# Output of a DFT surrogate for possibly hypothetical materials

ML-HSE06+SOC run on interface of Zn0.9375Mg0.0625S0.6875Te0.3125 with SiGe (Ge content 28.125%), pseudomorphic on Si0.75Ge0.25(001) (remark: this method failed a lab check) finished: valence band discontinuity ΔEv (positive if higher in Zn0.9375Mg0.0625S0.6875Te0.3125) = -0.43 eV
ML-HSE06+SOC run on GaAs0.6875P0.3125/GaAs0.1875P0.8125 on GaAs(001) (remark: this method failed a lab check) finished: valence band discontinuity ΔEv (positive if higher in GaAs0.6875P0.3125) = 0.13 eV
ML-HSE06+SOC run on interface of AlGaAs (Al content 12.5%) with GeSn (Sn content 3.125%), pseudomorphic on Si0.5Ge0.5(001) (remark: this method failed a lab check) finished: valence band discontinuity ΔEv (positive if higher in Al0.125Ga0.875As) = -0.74 eV
ML-HSE06+SOC run on interface of InGaAs (In content 68.75%) with AlGaAs (Al content 87.5%), pseudomorphic on In0.25Al0.75As(001) (remark: this method failed a lab check) finished: valence band discontinuity ΔEv (positive if higher in In0.6875Ga0.3125As) = 0.56 eV
ML-HSE06+SOC run on interface of ZnSSe (Se content 68.75%) with InGaP (In content 68.75%), pseudomorphic on ZnS0.875Se0.125(001) (remark: this method failed a lab check) finished: valence band discontinuity ΔEv (positive if higher in ZnS0.3125Se0.6875) = -0.72 eV
ML-HSE06+SOC run on interface of InGaAs (In content 62.5%) with InAsP (P content 56.25%), pseudomorphic on InP(110) (remark: this method failed a lab check) finished: valence band discontinuity ΔEv (positive if higher in In0.625Ga0.375As) = 0.18 eV
ML-HSE06+SOC run on interface of AlGaAs (Al content 18.75%) with In0.75Al0.25As0.5625Sb0.4375, pseudomorphic on InAs(001) (remark: this method failed a lab check) finished: valence band discontinuity ΔEv (positive if higher in Al0.1875Ga0.8125As) = -0.06 eV
ML-HSE06+SOC run on interface of AlSb with AlAsSb (Sb content 87.5%), pseudomorphic on InAs(110) (remark: this method failed a lab check) finished: valence band discontinuity ΔEv (positive if higher in AlSb) = 0.10 eV
ML-HSE06+SOC run on interface of Cd0.9375Mg0.0625S0.0625Se0.9375 with SiGe (Ge content 50%), pseudomorphic on InP(110) (remark: this method failed a lab check) finished: valence band discontinuity ΔEv (positive if higher in Cd0.9375Mg0.0625S0.0625Se0.9375) = -1.13 eV
ML-HSE06+SOC run on Zn0.375Cd0.625Se/In0.4375Al0.1875Ga0.375As on AlSb(001) (remark: this method failed a lab check) finished: valence band discontinuity ΔEv (positive if higher in Zn0.375Cd0.625Se) = -0.77 eV
ML-HSE06+SOC run on interface of In0.0625Al0.8125Ga0.125N with GaN, pseudomorphic on Al0.9375Ga0.0625N(0001) (remark: this method failed a lab check) finished: valence band discontinuity ΔEv (positive if higher in In0.0625Al0.8125Ga0.125N) = -0.62 eV
ML-HSE06+SOC run on AlP/In0.1875Ga0.8125As on InP(001) (remark: this method failed a lab check) finished: valence band discontinuity ΔEv (positive if higher in AlP) = -0.74 eV
ML-HSE06+SOC run on AlAs0.5625P0.4375/In0.25Al0.75As on GaAs(110) (remark: this method failed a lab check) finished: valence band discontinuity ΔEv (positive if higher in AlAs0.5625P0.4375) = -0.43 eV
ML-HSE06+SOC run on interface of MgSeTe (Te content 18.75%) with ZnSTe (Te content 62.5%), pseudomorphic on InP(001) (remark: this method failed a lab check) finished: valence band discontinuity ΔEv (positive if higher in MgSe0.8125Te0.1875) = -0.95 eV
ML-HSE06+SOC run on interface of CdSTe (Te content 43.75%) with Hg0.125Mg0.875Se0.375Te0.625, pseudomorphic on GaSb(001) (remark: this method failed a lab check) finished: valence band discontinuity ΔEv (positive if higher in CdS0.5625Te0.4375) = 0.13 eV
ML-HSE06+SOC run on interface of In0.25Ga0.75As0.625P0.375 with AlGaAs (Al content 18.75%), pseudomorphic on GaAs(001) (remark: this method failed a lab check) finished: valence band discontinuity ΔEv (positive if higher in In0.25Ga0.75As0.625P0.375) = -0.01 eV